Machine-learning estimates, not calculations

1. HfO2 (Pca21), nearest-neighbor pair of an extra, interstitial O atom and a Lu atom occupying a Hf site: ML-HSE06 (remark: shallow levels aren't counted) thermodynamic charge transition level (-1/-3) from the valence band 2.47 eV
2. θ-Al2O3 (C2/m), Ba substituting for Al paired with Ge in place of one Al atom: ML-HSE06 (remark: shallow levels aren't counted) thermodynamic charge transition level (0/-2) from the valence band 5.59 eV
3. wurtzite GaN, complex of Y substituting for Ga and Li on the Ga sublattice at nearest-neighbour separation: surrogate HSE06 binding energy for all-neutral constituents 0.35 eV
4. α-quartz SiO2 (P3221), Li interstitial paired with a N interstitial: estimated HSE06 (remark: shallow levels aren't counted) transition level below conduction band (+2/+1) 6.71 eV
5. 3C-SiC, first-neighbour pair formed by B occupying one Si site and Ge occupying one C site: surrogate HSE06 (remark: shallow levels aren't counted) (0/-1) level measured from the valence band maximum 1.23 eV
6. diamond cubic Si (Fd3̄m), complex formed by substitutional C and an interstitial vanadium atom: ML-HSE06 (remark: shallow levels aren't counted) (+1/0) charge transition level above the VBM 0.79 eV
7. zinc-blende InP, nearest-neighbour configuration of Cd on the In sublattice and substitutional Li on the In site: ML-estimated HSE06 energy lowering upon pairing, Cd_In(-1) + Li_In(-2) → Cd_In–Li_In(-3) -0.59 eV
8. bulk hexagonal BN, nearest-neighbour pair of substitutional Zr on the B site and substitutional Nb on the B site: estimated HSE06 pair binding energy (Nb_B(+1) + Zr_B(+1) → Nb_B–Zr_B(+2)) 0.06 eV
9. wurtzite AlN, complex of Si at an Al site and an extra, interstitial K atom: ML-predicted HSE06 binding energy (positive if they attract) (Si_Al(+1) + K_i(-1) → Si_Al–K_i(0)) 1.45 eV
10. β-Si3N4, Li_Si-Li_i complex: ML-estimated HSE06 (remark: shallow levels aren't counted) transition level above valence band (0/-1) 1.24 eV
11. HfSiO4 (I41/amd), nearest-neighbor pair of Ta substituting for Hf and Si substituting for Hf: ML-predicted HSE06 (remark: shallow levels aren't counted) (+2/+1) level measured from the valence band maximum 0.32 eV
12. quartz-type GeO2, Ag on the Ge sublattice as a nearest neighbour of the F_i defect: ML-predicted HSE06 (remark: shallow levels aren't counted) ε(+2/+1) measured down from the conduction band edge 5.37 eV